Estimates, from a fitted model

For each compound: ML-estimated lattice thermal conductivity [W/(m K)]; ML-estimated mean atomic volume [Å³]; ML-estimated bulk modulus [GPa]; ML-estimated hardness [GPa]; ML-estimated T_m [K]
Sn3KP3 2.52, 27.6, 26.6, 2.3, 870
NbCo0.85SnIr0.15 6.9, 17.79, 154, 7.9, 1600
Eu0.96Fe3.8Sb11.94Os0.2 (#204) 1.54, 22.7, 88, 4.0, 1200
Eu0.024Yb0.276Pd4As12 3.03, 19.60, 98, 5.7, 990
Ho5Ge2La2 2.72, 28.8, 51, 2.1, 1500
Ca5Ga2Sb6 1.20, 28.9, 43.9, 2.8, 1300
Pr0.9Fe3.5Ru0.5Sb12 1.21, 22.5, 91, 4.4, 1200
FeSb2Se 2.90, 22.0, 64, 2.8, 1100
Ta0.162Nb0.648CoSb 3.16, 17.79, 146, 7.0, 1600
PCrO 15.3, 12.56, 96, 12, 1500
Nb0.833Ta0.017NiCe 4.46, 19.66, 86, 3.8, 1200
Bi2Be2Eu 6.4, 24.3, 45.4, 3.1, 1300
LiTa2Pb 5.5, 17.74, 126, 3.8, 1600
Mn2OsSe (#204) 4.71, 15.01, 118, 5.2, 1500
Nb0.86Co0.74Ni0.26Sb 3.66, 17.73, 142, 6.8, 1500
Sb3P2Se 1.35, 25.3, 39.3, 2.0, 730
CeFe4Bi12 1.00, 25.6, 63, 1.8, 830
CuBeP 6.1, 12.29, 108, 5.7, 1400
Hf2RuNi4As4 3.05, 14.42, 166, 6.5, 1500
Sr3SiS 1.28, 31.4, 38.8, 2.5, 1600
Nb0.0648Ta0.7452CoSb 2.89, 17.75, 149, 7.5, 1600
Nb0.792Ti0.008CoSb 4.16, 17.85, 144, 7.5, 1600
Li2ZnSiTe4 (#121) 2.27, 28.1, 31.3, 2.2, 990
PbSe0.32S0.68 1.43, 26.9, 53, 0.64, 1300
CuCdGaTe3 2.68, 29.0, 46.9, 1.9, 1100
Al0.66Fe0.34Sb 3.66, 21.7, 69, 3.7, 1100
FeCl2Se 2.19, 23.8, 19.5, 1.1, 620
MoNi2MgAs2 3.68, 14.36, 138, 5.9, 1300
GaBa3Sb3 0.81, 37.5, 30.6, 2.2, 1300
Ga2Mg5Sb6 1.96, 27.7, 43.3, 2.5, 930
Cd5In2S6 2.46, 25.1, 45.1, 1.4, 1100
BiAuLu 2.52, 25.0, 80, 2.6, 1400